* Ba8Si24Rh11F4 in P-3m1, #164: ML-r²SCAN+rVV10 estimated band gap 0.00 eV
* cubic AlP(110)/rhombohedral RhF3(01-12) heterostructure: ML-r²SCAN+rVV10 with HSE06 band edges valence band offset E_v(AlP) − E_v(RhF3) 1.09 eV
* Cu2Hg2CdZn3Al2Te10 in C2, (150) surface: ML-r²SCAN+rVV10 γ_surf 0.44 J/m2
* W2FeB2 (201) surface in P4/mbm, #127: ML-r2SCAN energy of hydrogen adsorption with the regularized-restored SCAN (r²SCAN) functional -0.83 eV
* hexagonal Nb3S4(10-10)/monoclinic BaTi2O5(10-1) Schottky contact, fit 2: ML-r²SCAN+rVV10 with HSE06 band edges (remark: this method failed a lab check) Schottky barrier Φ_n 0.28 eV
* TaFe4Zn (310) surface in F-43m, #216: ML-r2SCAN workfunction 4.22 eV
* cubic IrP3(100)/rhombohedral GaF3(01-12) heterostructure: ML-r²SCAN+rVV10 with HSE06 band edges valence band offset E_v(IrP3) − E_v(GaF3) 6.47 eV
* tetragonal SnO2(100) with an orthorhombic BaAg2(011) overlayer: ML-r²SCAN+rVV10 (remark: this method failed a lab check) ideal work of separation (W_sep) 1.63 J/m2
* CeAlSi2 (01-11) surface in P-3m1, #164: ML-r2SCAN workfunction 3.78 eV
* La6Y2Bi2SeS in P-1, #2: ML-r2SCAN estimated band gap 0.00 eV
* La3PS2 in P-3m1, #164: ML-r²SCAN+rVV10 heat of formation -2.30 eV atom⁻¹
* Hf3Zn2C2 (11-26) surface in R-3m, #166: ML-r2SCAN γ_surf 1.78 J/m2
* BaYGe2 in P4/mmm, #123: ML-r2SCAN room-temperature resistivity 54 micro-ohm cm
* rock salt-structured VC(001)/CoAl(110) interface: ML-r²SCAN+rVV10 (remark: this method failed a lab check) separation work 2.75 J/m2
* α-zirconium sulphate (103) surface: ML-r²SCAN+rVV10 E_vac − E_VBM 8.48 eV
* Ca5Sc3Fe3O14 in C2/c, #15: ML-r²SCAN+U (remark: without LO-TO splitting) highest-frequency Γ mode without LO–TO splitting 731 1/cm